Values estimated by a neural network for possibly hypothetical materials (not simulated directly):

Calculations on Ba vacancy diffusion in InCa12SrBaP11 (#2) (ion charge: 3, path: the easiest) with ML-r2SCAN on a learned potential's paths yield a migration barrier Em of 1.40 eV.
With ML-r2SCAN+rVV10, we obtain for a film of Pb(111) on aluminium diboride-structured YB2(10−11) (remark: this method failed a lab check) an ideal work of separation of 1.48 J m-2.
Calculations on a Pr0.6Si0.4O1.7/GaN gate stack with ML-r2SCAN with hybrid band edges (remark: a learned potential made the glass; this method failed a lab check; 4f levels left out) yield a conduction band offset (insulator relative to the semiconductor) of 2.43 eV.
With an ML model of the study of adsorption in HSE06 (starting from r2SCAN's structures), we obtain for the (211) surface of palladium oxide (PdO) (#84) an adsorption energy E_ads of CO calculated with the HSE06 hybrid functional of -1.88 eV.
With ML-r2SCAN, we obtain for a crystalline Nb3YN4 electrode on HfO2 (remark: a learned potential made the glass; this method failed a lab check) an effective work function of 3.52 eV.
Calculations on the Na-Pd-In-Sn compound NaPdIn3Sn (#129) with ML-r2SCAN yield a bulk modulus B0 of 45.9 GPa.
Calculations on the RuAl(110)/single-layer phosphorene junction with ML-r2SCAN+rVV10 yield an unrelaxed work of separation W_sep of 3.83 J m-2.
Calculations on the (010) surface of lanthanum aluminum oxide (LaAlO3) (#63) (from the bulk band edges) with ML-r2SCAN yield an ionisation energy of 6.23 eV.